Estimates, from a fitted model

Columns: ML-estimated mean atomic volume [Å^3]; ML-estimated hardness [GPa]; ML-estimated Young's modulus [GPa]; ML-estimated Debye temperature [K]; ML-estimated incompressibility [gigapascals]
SrSm2Sc2O7 = 13.47 9.3 202 495 150
Ba₃H₃BO₆ = 13.88 3.23 49.3 264 49
GaFeTb₃Se₇ = 23.2 3.76 71 229 59
BaYCuTe2Se0.2S0.8 [Cmcm] = 27.7 2.37 63 214 45
Ca₂Nd₂S₂O₃ = 18.88 4.96 114 349 90
Cs2WF6 [Fm-3m] = 19.76 2.10 27.1 176 21
PH₁₀PbS₃O₅ = 11.96 0.84 24.2 258 20
Cs₄KH₆ClO₆ [P-1] = 18.49 0.85 19.5 177 19
V₂H₄IrBr₄O₂ = 17.21 2.32 31.9 193 22
DyRb₂Si₄O₁₀F = 15.31 5.8 88 424 62
CoSb₂S₆N₆F₁₈ [P2₁/c] = 16.81 1.17 15.6 177 12
AlBF5 = 12.07 4.32 63 441 24
NaB₆Br₆ = 22.3 1.69 20.0 184 16
Er₅As₃ = 23.8 3.93 115 253 80
Ta₃Na₃Si₂O₁₃ [P-62c] = 12.44 8.0 158 458 110
NaAgH3 = 11.98 0.97 30.2 262 24
La₅Tm₃O₁₂ = 16.20 7.0 156 377 140
GdGeNi = 18.14 5.0 130 285 100
Na2Tl2SiF8 = 15.33 1.64 41.6 244 36
Ta₂Rb₂P₇HO₂₄ = 14.71 5.3 59 343 29
MnLiSrNd₃O₈ [I4/mmm] = 12.63 8.0 179 429 130
Gd₂Si₆Ge₄Pt = 18.91 6.2 138 348 100
CoK₃Si₃N₆O₁₈ = 13.20 1.90 42.1 342 34
CdK₂S₂O₆ = 15.63 2.00 47.3 304 37
SrTm2ZnO5 = 12.90 8.2 178 408 140
Ni₃Al₂Ge₃O₁₂ [Ia-3d] = 9.78 14.4 242 648 190
SnP2H16C6Cl1.85Br0.15 = 11.79 1.12 12.4 228 9
Cs₆Na₂MnH₂₄W₆O₃₆ [R-3m] = 13.27 2.09 32.4 240 28
Ag₃HoBa₂O₇ = 15.16 5.1 121 316 100
FeMnP₂H₁₅O₁₅ = 8.87 2.23 52 448 44
NaNdEuH2O2 [I4/mmm] = 14.60 4.28 88 327 58
Cd₂BaH₁₆Br₆O₈ = 14.12 0.66 26.1 221 22